At the ML-r2SCAN level, Nb3MoN3 (Cmcm) shows a resistivity times mean free path along worst axis of 23.2 ×10⁻¹⁶ Ω m².
According to ML-r2SCAN, Ga$_6$Zn$_3$La$_2$ (P$\bar{6}$2m, no. 189) has a resistivity times mean free path along worst axis of 41.7 ×10⁻¹⁶ Ω m².
According to ML-r2SCAN, Ti11Ga9 (P2/m) has a resistivity times mean free path along worst axis of 55 ×10⁻¹⁶ Ω m².
According to ML-r2SCAN, TbSi6Ni3Ge2Ir4Au12 (Cm, monoclinic) has a resistivity times mean free path along worst axis of 48.3 ×10⁻¹⁶ Ω m².
At the ML-r2SCAN level, Ni$_9$InNb$_2$ (P4/mmm, no. 123) shows a resistivity times mean free path along worst axis of 42.3 ×10⁻¹⁶ Ω m².
According to ML-r2SCAN, GaMg$_2$La (P4/mmm, no. 123) has a resistivity times mean free path along worst axis of 20.8 ×10⁻¹⁶ Ω m².
According to ML-r2SCAN, RhSnCu$_3$Fe$_6$In$_3$ (P6$_3$/mmc, no. 194) has a resistivity times mean free path along worst axis of 23.1 ×10⁻¹⁶ Ω m².
At the ML-r2SCAN level, Ba$_2$SiSb$_4$ (P$\bar{1}$, no. 2) shows a resistivity times mean free path along worst axis of 257 ×10⁻¹⁶ Ω m².
According to ML-r2SCAN+rVV10, Lu$_6$SiPt$_4$ (Cmcm, no. 63) has a resistivity times mean free path along worst axis of 45.4 ×10⁻¹⁶ Ω m².
At the ML-r2SCAN level, AgPt$_5$Pd$_6$ (P$\bar{4}$2m, no. 111) shows a resistivity times mean free path along worst axis of 9.8 ×10⁻¹⁶ Ω m².
According to ML-r2SCAN, Er7Ti7Ga8SbIr7Au4 (R-3m) has a resistivity times mean free path along worst axis of 63 ×10⁻¹⁶ Ω m².
According to ML-r2SCAN, Ni$_5$HgTe$_6$ (C2/m, no. 12) has a resistivity times mean free path along worst axis of 24.0 ×10⁻¹⁶ Ω m².